# Learned estimates of DFT results for possibly hypothetical materials (not first-principles results)

crystal	symmetry	case	method	remark	result
CaScIn2Ag3S7	P-1, triclinic	-	ML-r²SCAN	-	hole effective mass mp* 0.84 m_0
Mg3WN4	Pmn2_1, orthorhombic	Mg_{W} center	ML-HSE	further charges may be stable	charge-state transition level (0/-) referenced to the VBM 1.95 eV
(010) La6N5 surface	C2/m, monoclinic	-	ML-r²SCAN+rVV10	-	surface energy γ 0.95 J/m2
Mo2CoB2	P4/mbm, tetragonal	-	ML-r²SCAN	-	estimated VBM–CBM gap 0.00 eV
(100) La2Ru surface	C2/m, monoclinic	-	ML-r²SCAN	-	surface energy γ 0.61 J/m2
CdSe(110) [F-43m]/BaO(100) [Fm-3m] heterojunction	-	-	ML-r²SCAN+rVV10 with HSE06 band edges	-	VBM of the film relative to the substrate 0.14 eV
Li5H7Se4O18	P-1, triclinic	-	ML-r²SCAN	-	hole effective mass mp* 18.2 m_0
(012) KHfZn2S5O3 surface	P-1, triclinic	from the bulk band edges	ML-r²SCAN	-	ionization energy 5.42 eV
LaS/Ga2AsP(001) stack	-	-	ML-r²SCAN	-	interfacial energy per unit area (γ_int) 0.45 J/m2
(011) Sr3Si2Ag6GeS12 surface	C222_1, orthorhombic	-	ML-r²SCAN	-	ionization energy 5.14 eV
Na2SnGeH6	Pm	-	ML-r²SCAN+U	-	hole effective mass mp* 0.79 m_0
Hf2Ta2O9/InAlAs2 gate stack	-	-	ML-r²SCAN with hybrid band edges	a learned potential made the glass; this method failed a lab check	conduction band offset (insulator minus the semiconductor) 1.30 eV
Tl2Sb2O(PO4)2	P2_1/c, monoclinic	-	ML-r²SCAN	-	estimated VBM–CBM gap 3.56 eV
melt-quenched amorphous In10Ag4Ge16Te70 (at.%)	-	-	ML-r²SCAN+rVV10	a learned potential made the glass	ρ 5.77 g/cm³
Zn0.875Mg0.125S0.0625Se0.9375/Al0.875Ga0.125As0.5625P0.4375 heterojunction, strained to In0.125Ga0.875P (110)	-	-	ML-HSE06 with spin–orbit coupling	this method failed a lab check	CBM of the second layer relative to the first layer -0.19 eV
V5Si3/ZnO(000-1) stack	-	-	ML-r²SCAN	-	interfacial energy per unit area (γ_int) 0.17 J/m2
TiNbSbO6	Cc, monoclinic	-	ML-r²SCAN	-	average electron effective mass 2.74 m_0
Sr2ScAsO6	Pm, monoclinic	-	ML-r²SCAN	-	direction-averaged phonon thermal conductivity of the isotopically pure crystal at 300 K from the Boltzmann transport equation with r2SCAN 4.0 W/mK
monolayer Bi2Te3 on In(101)	-	-	ML-r²SCAN+rVV10	-	unrelaxed work of separation W_sep 0.46 J/m2
Ti2Fe3Al	P-31m, trigonal	-	ML-r²SCAN	-	bare plasma frequency ωpl 3.09 eV
CaIr4Ga3	I4/mmm, tetragonal	-	ML-r²SCAN	-	shear modulus G 89 GPa
La2GaGe	Amm2, orthorhombic	-	ML-r²SCAN	-	bare plasma frequency ωpl 2.47 eV
amorphous Zn0.9Zr0.1O1.1 on InGaAs2	-	-	ML-r²SCAN with hybrid band edges	a learned potential made the glass; this method failed a lab check	conduction band offset (insulator minus the semiconductor) 0.56 eV
AgYMo2O8	P-1, triclinic	-	ML-HSE	-	estimated VBM–CBM gap 3.14 eV
bilayer Sb3SBr7	-	-	ML-r²SCAN+rVV10	this method failed a lab check	interlayer separation energy 0.219 J/m2
K4BaSi3O9	Ama2, orthorhombic	-	ML-r²SCAN	-	static εr 8.4
film of In(101) [I4/mmm] on K2MgH4(001) [I4/mmm]	-	-	ML-r²SCAN+rVV10 with HSE06 band edges	this method failed a lab check	electron Schottky barrier 2.26 eV
BaCdPd	C2/m, monoclinic	-	ML-r²SCAN	-	formation energy from the elements -0.54 eV atom⁻¹
AgTaO3/BaSnO3 on NaTaO3(001)	-	-	an ML model of a dielectric-dependent hybrid with spin–orbit coupling	this method failed a lab check	CBM of the second layer relative to the first layer -0.55 eV
K2SrMnO4	Cmc2_1, orthorhombic	-	ML-r²SCAN+U	-	estimated VBM–CBM gap 1.23 eV
(110) Ca2Ga2Sn surface	Cmmm, orthorhombic	-	ML-r²SCAN	-	surface energy γ 0.74 J/m2
P2O5	P2_12_12_1, orthorhombic	V_{P} center	ML-HSE	further charges may be stable	charge-state transition level (0/-) referenced to the VBM 2.81 eV